Estimated by a model fitted to DFT

Compound & Method & Remark & Work of separation [J/m²] \\
\hline
Co$_2$B(110) [I4/mcm]/ScSi(010) [Cmcm] & ML-estimated r2SCAN+rVV10 & - & 3.99 \\
HfH$_2$(101) [I4/mmm]/Zr$_2$InN(10$\bar{1}$0) [P6$_3$/mmc] & ML-estimated r2SCAN+rVV10 & - & 1.37 \\
ScGe$_2$(010) [Cmcm]/TiO$_2$(112) [I4$_1$/amd] & ML-estimated r2SCAN+rVV10 & this method failed a lab check: work of separation & 1.97 \\
ScRh$_3$(100) [Pm$\bar{3}$m]/CaI$_2$(0001) [P$\bar{3}$m1] & ML-estimated r2SCAN+rVV10 & this method failed a lab check: work of separation & 0.63 \\
AgAlSe$_2$(101) [I$\bar{4}$2d]/TiO$_2$(101) [P4$_2$/mnm] & ML-estimated r2SCAN+rVV10 & - & 0.96 \\
BaTiO$_3$(210) [P4mm]/Ga$_2$O$_3$(100) [C2/m] & ML-estimated r2SCAN+rVV10 & - & 0.91 \\
Pm-3m LaMg(110) on I-4 ZnIn2Se4(100) & ML-estimated r2SCAN+rVV10 & this method failed a lab check: work of separation & 1.63 \\
TiRu(111) [Pm$\bar{3}$m]/Pt(111) [Fm$\bar{3}$m] & ML-estimated r2SCAN+rVV10 & - & 5.3 \\
NiSb$_2$(010) [Pnnm]/RbN$_3$(001) [I4/mcm] & ML-estimated r2SCAN+rVV10 & this method failed a lab check: work of separation & 0.21 \\
P4/nmm ZrS(001) on I4/mmm Sr4P2O(001) & ML-estimated r2SCAN+rVV10 & this method failed a lab check: work of separation & 0.41 \\
Li$_3$Sb(111) [Fm$\bar{3}$m]/PbO(100) [Pbcm] & ML-estimated r2SCAN+rVV10 & - & 0.36 \\
NbIr(100) [P4/mmm]/MoS$_2$(0001) [R3m] & ML-estimated r2SCAN+rVV10 & this method failed a lab check: work of separation & 1.9 \\
Pnma Cr3C(011) on P4/nmm AcOCl(001) & ML-estimated r2SCAN+rVV10 & this method failed a lab check: work of separation & 1.07 \\
Mo(110) [Im$\bar{3}$m]/Nb$_2$GaC(0001) [P6$_3$/mmc] & ML-estimated r2SCAN+rVV10 & - & 5.27 \\
Ir$_2$Si(010) [Pnma]/W(110) [Im$\bar{3}$m] & ML-estimated r2SCAN+rVV10 & - & 6.11 \\
TmIn$_3$(111) [Pm$\bar{3}$m]/NaI(100) [Fm$\bar{3}$m] & ML-estimated r2SCAN+rVV10 & this method failed a lab check: work of separation & 0.38 \\
PrHg(100) [Pm$\bar{3}$m]/YSi$_2$(10$\bar{1}$0) [P6/mmm] & ML-estimated r2SCAN+rVV10 & - & 2.37 \\
ErMg(110) [Pm$\bar{3}$m]/C(111) [Fd$\bar{3}$m] & ML-estimated r2SCAN+rVV10 & this method failed a lab check: work of separation & 4.16 \\
Sr$_2$Ru$_3$O$_{10}$(10$\bar{1}$) [C2/m]/Sr$_3$Sn$_2$O$_7$(100) [Cmcm] & ML-estimated r2SCAN+rVV10 & this method failed a lab check: work of separation & 1.1 \\
Nb$_3$B$_2$(100) [P4/mbm]/Ta$_5$B$_6$(010) [Cmmm] & ML-estimated r2SCAN+rVV10 & - & 6.87 \\
Co$_2$FeGa(100) [Fm$\bar{3}$m]/Ag(100) [Fm$\bar{3}$m] & ML-estimated r2SCAN+rVV10 & - & 3.38 \\
LaZn(110) [Pm$\bar{3}$m]/MgSc$_2$S$_4$(110) [Fd$\bar{3}$m] & ML-estimated r2SCAN+rVV10 & this method failed a lab check: work of separation & 1.41 \\
PtSe$_2$(0001) [P$\bar{3}$m1]/RhSi(110) [P2$_1$3] & ML-estimated r2SCAN+rVV10 & - & 0.82 \\
ScNi$_2$(111) [Fd$\bar{3}$m]/La(0001) [P6$_3$/mmc] & ML-estimated r2SCAN+rVV10 & - & 3.07 \\